Estimated by a model fitted to DFT

rutile SnO2, Cl atom occupying an O site beside an Ag_Sn substitution / estimated HSE06 / binding energy evaluated at the valence band's top: 1.04 eV
InGaZnO4 (P2/m), vacant zinc site paired with an oxygen interstitial, an ordered alloy / surrogate HSE06 / binding energy (attraction positive) for v_Zn(-2) + O_i(0) → v_Zn–O_i(-2): 0.72 eV
zinc-blende ZnTe, nearest-neighbor pair of Sr at a Zn site and P in place of one Zn atom / ML-HSE06 / binding energy, neutral complex from neutral partners: 0.36 eV
monoclinic HfO2, first-neighbour pair formed by the K_Hf substitutional defect and Sn on the Hf sublattice / estimated HSE06 / charge-conserving binding energy for K_Hf(-3) + Sn_Hf(0) → K_Hf–Sn_Hf(-3): 0.35 eV